Predictions of a model fitted to DFT for real and hypothetical materials.

When a Re(0001) contact to monolayer α-In2Se3 (tetrahedral In down) is calculated with ML-r2SCAN+rVV10 with HSE06 band edges (remark: this method failed a lab check), the electron injection barrier is 0.14 eV.
We ran ML-r2SCAN+rVV10 on ZnTa6Te6 [C2, No. 5] and found that its intraband plasma frequency is 1.38 eV.